A fitted model's guesses for possibly hypothetical materials (not first-principles results).

We ran ML-DFT-r2SCAN on amorphous Ta$_{25.8}$Ti$_{1.7}$Hf$_{1.5}$O$_{71}$ (remark: a learned potential made the glass) and found that its static dielectric constant is 19.5.

We ran ML-DFT-r2SCAN on amorphous Si49Sr41P10 oxide (remark: a learned potential made the glass) and found that its static dielectric constant is 8.0.

We ran ML-DFT-r2SCAN on amorphous Hf$_{14.3}$Ti$_{11}$Zr$_{5.7}$Si$_{2.3}$O$_{66.7}$ (remark: a learned potential made the glass) and found that its static dielectric constant is 20.8.

When amorphous Si73Cu16N11 at 2.381 g/cm³ is calculated with ML-DFT-r2SCAN (remark: a learned potential made the glass), the static dielectric constant is 17.4.